These calculated values have been blurred a little, so none is exact.

Method: approximate PBE0; property: binding energy of the complex (isolated defects minus complex) for P_Si (q = -3) + Ti_Si (q = -1) -> (P_Si–Ti_Si) (q = -4); structure: P on Si's site next to Ti on Si's site in beta-Si3N4 (P63/m) (remark: some electrons of P_Si–Ti_Si(-4) may be the host's own; P_Si–Ti_Si(-4) may not be converged; some electrons of P_Si(-3) may be the host's own); value: -0.5 eV.
The approximate HSE06 functional places the binding energy of the complex (isolated defects minus complex) for Be_Ga (q = -1) + F_N (q = 0) -> (Be_Ga–F_N) (q = -1) for the Be_Ga–F_N complex in gallium nitride at about 1.05 eV.
Approximate r²SCAN predicts the binding energy of the complex (isolated defects minus complex) for V_Ge (q = -2) + V_Si (q = -1) -> (V_Ge–V_Si) (q = -3) for the V_Ge–V_Si complex in zinc-blende SiGe (F-43m, an ordered alloy) (remark: v_Ge–v_Si can rearrange into a lower defect; v_Ge(-2) can rearrange into a lower defect) to be about 1.40 eV.
Modelling Si on Ga's site next to interstitial O in β-Ga2O3 (C2/m) with approximate PBE0, one finds that the binding energy of the complex (isolated defects minus complex) for Si_Ga (q = +1) + O_i (q = 0) -> (Si_Ga–O_i) (q = +1) is -0.14 eV.
The predicted binding energy of the complex (isolated defects minus complex) for Sr_Hf (q = -2) + Ti_Hf (q = -2) -> (Sr_Hf–Ti_Hf) (q = -4) for the Sr_Hf–Ti_Hf complex in ferroelectric orthorhombic hafnium oxide, using approximate r²SCAN, is about -0.6 eV.
We consider the Ag_Zn–Na_Zn complex in zinc oxide (remark: a level of Na_Zn may be missing), for which the approximate HSE06 binding energy of the complex (isolated defects minus complex) for Fermi energy at the valence band edge is 0.64 eV.
The approximate HSE06 binding energy of the complex (isolated defects minus complex) for P_N (q = +1) + Sc_Ga (q = 0) + 5 h⁺ -> (P_N–Sc_Ga) (q = +6) for the P_N–Sc_Ga complex in gallium nitride (remark: P_N–Sc_Ga(+6) can rearrange into a lower defect; P_N–Sc_Ga(+6) may not be converged) is 0.49 eV.
This section concerns the Zn_Si–Fe_i complex in silicon, whose binding energy of the complex (isolated defects minus complex) for Fermi energy at the conduction band edge in approximate HSE06 is 0.79 eV.
Next is the Hf_Y–V_Y complex in cubic yttrium oxide (remark: the host may rearrange around Hf_Y–v_Y(+1)), where approximate PBE0 puts the binding energy of the complex (isolated defects minus complex) for Hf_Y (q = +1) + V_Y (q = 0) -> (Hf_Y–V_Y) (q = +1) at about 0.29 eV.
For the Mg_Zn–V_Zn complex in zinc oxide, approximate HSE06 gives the binding energy of the complex (isolated defects minus complex) for Fermi energy at mid-gap as about -0.26 eV.
Estimated binding energy of the complex (isolated defects minus complex) for P_Si (q = +1) + O_i (q = 0) -> (P_Si–O_i) (q = +1) for the P_Si–O_i complex in zinc-blende SiGe (F-43m, an ordered alloy) (remark: P_Si–O_i(+1) can rearrange into a lower defect; P_Si(+1) can rearrange into a lower defect) (approximate r²SCAN): about -0.2 eV.
Approximate HSE06 | the N_O–W_In complex in IGZO (P2/m, an ordered alloy) (remark: W_In(+3) may not be converged) | binding energy of the complex (isolated defects minus complex) for Fermi energy at mid-gap | about 1.34 eV
The table lists the approximate HSE06 binding energy of the complex (isolated defects minus complex) for Fermi energy at mid-gap for the Be_Ga–Fe_Ga complex in beta-gallium oxide as 0.43 eV.
